Q: What does ML-r²SCAN give for Cu6ZnAu5 [Cmmm]?
A: The C_abs/V of a small sphere in water (700–1350 nm) is 1.22 μm²/μm³.

Task: estimate the ML-r²SCAN result for ScCo2C [P6222].
Answer: average volume per atom 11.6 Å³ per atom

Task: estimate the ML-r²SCAN result for LaYZn2P2O2 [No. 99].
Answer: polaronic binding energy of a conduction electron 39 meV

Q: What does ML-r2SCAN+rVV10 and HSE06 give for C16H14ScN6S4 [No. 2]?
A: The vibrational frequency with the highest IR intensity is 2258 cm^-1.

Q: What does ML-r²SCAN give for Sr2Bi2O7 [No. 74] (temperature: 300 K)?
A: The phonon thermal conductivity for a grain size of 100 nm is 1.69 W m-1 K-1.

Q: What does ML-r²SCAN give for Pt5Si3 [No. 55]?
A: The cohesion energy is 5.91 eV/atom.

Task: estimate the ML-r²SCAN result for Ba2Au4RhSn3 [No. 115].
Answer: minimum plasma energy ħω_p 2.61 eV

Q: What does ML-r²SCAN give for Sc3Ti2V3Fe10 [No. 156]?
A: The ρλ is 20.3 ×10⁻¹⁶ Ω m².

Task: estimate the ML-r²SCAN result for Y8PtIn2 [No. 12].
Answer: absorptive part of the interband relative permittivity at 1.25 eV 28.4

Q: What does ML-r²SCAN give for Mg3GaN [Pm-3m]?
A: The volumetric mass density is 3.37 g/cc.

Task: estimate the ML-r²SCAN result for Sr5RhAg [P21/m].
Answer: spectral extent of optical hyperbolicity 0.000 eV

Task: estimate the ML-r2SCAN+rVV10 result for Eu4As2O [No. 139].
Answer: C13 30 GPa

Q: What does ML-r2SCAN+rVV10 give for LaSc6Ni2SbN [No. 139]?
A: The vib. free energy (50 K) is 35.0 meV atom⁻¹.

Task: estimate the ML-r2SCAN+rVV10 result for K3BS3 [P21/c] (at 300 K).
Answer: ρc_v 1.41 MJ/(m³ K)

Q: What does ML-r²SCAN give for ScPdSb [P63/mmc]?
A: The reflectivity at 650 nm is 49.5 %.

Q: What does ML-r²SCAN give for ZrAu2Mg2 [No. 63]?
A: The reflectivity at 550 nm is 54.8 %.